Within ML-HSE06 with spin–orbit coupling, the In₀.₃₇₅Ga₀.₆₂₅As–In₀.₇₅Al₀.₂₅As₀.₂₅P₀.₇₅ heterointerface, coherently strained to (001)-oriented GaAs (remark: this method failed a lab check) is found to have a band offset CBM(In₀.₇₅Al₀.₂₅As₀.₂₅P₀.₇₅) − CBM(In₀.₃₇₅Ga₀.₆₂₅As) of 0.42 eV.
Within ML-HSE06 with spin–orbit coupling, the Al₀.₅₆₂₅Ga₀.₄₃₇₅As₀.₁₈₇₅Sb₀.₈₁₂₅–AlAs₀.₀₆₂₅Sb₀.₉₃₇₅ heterointerface, coherently strained to (001)-oriented GaSb (remark: this method failed a lab check) is found to have a band offset CBM(AlAs₀.₀₆₂₅Sb₀.₉₃₇₅) − CBM(Al₀.₅₆₂₅Ga₀.₄₃₇₅As₀.₁₈₇₅Sb₀.₈₁₂₅) of 0.12 eV.
Within ML-HSE06 with spin–orbit coupling, In0.1875Al0.625Ga0.1875As/Al0.5Ga0.5As on Ge(110) (remark: this method failed a lab check) is found to have a band offset CBM(Al₀.₅Ga₀.₅As) − CBM(In₀.₁₈₇₅Al₀.₆₂₅Ga₀.₁₈₇₅As) of 0.14 eV.
the In₀.₀₆₂₅Ga₀.₉₃₇₅As–In₀.₁₂₅Ga₀.₈₇₅As heterointerface, coherently strained to (001)-oriented GaP was studied in ML-HSE06 with spin–orbit coupling (remark: this method failed a lab check), where its band offset CBM(In₀.₁₂₅Ga₀.₈₇₅As) − CBM(In₀.₀₆₂₅Ga₀.₉₃₇₅As) equals -0.08 eV.
Within ML-HSE06 with spin–orbit coupling, the Al₀.₅₆₂₅Ga₀.₄₃₇₅As–In₀.₉₃₇₅Ga₀.₀₆₂₅As₀.₁₈₇₅P₀.₈₁₂₅ heterointerface, coherently strained to (110)-oriented GaAs (remark: this method failed a lab check) is found to have a band offset CBM(In₀.₉₃₇₅Ga₀.₀₆₂₅As₀.₁₈₇₅P₀.₈₁₂₅) − CBM(Al₀.₅₆₂₅Ga₀.₄₃₇₅As) of -0.53 eV.
GaAs/GaAs0.125Sb0.875 on InP(001) was studied in ML-HSE06 with spin–orbit coupling (remark: this method failed a lab check), where its band offset CBM(GaAs₀.₁₂₅Sb₀.₈₇₅) − CBM(GaAs) equals 0.55 eV.
Within ML-HSE06 with spin–orbit coupling, the In₀.₇₅Ga₀.₂₅As₀.₁₈₇₅P₀.₈₁₂₅–AlP heterointerface, coherently strained to (001)-oriented In₀.₀₆₂₅Al₀.₉₃₇₅P (remark: this method failed a lab check) is found to have a band offset CBM(AlP) − CBM(In₀.₇₅Ga₀.₂₅As₀.₁₈₇₅P₀.₈₁₂₅) of -0.16 eV.
AlAs0.1875P0.5Sb0.3125/MgS on ZnSe(110) was studied in ML-HSE06 with spin–orbit coupling (remark: this method failed a lab check), where its band offset CBM(MgS) − CBM(AlAs₀.₁₈₇₅P₀.₅Sb₀.₃₁₂₅) equals 0.42 eV.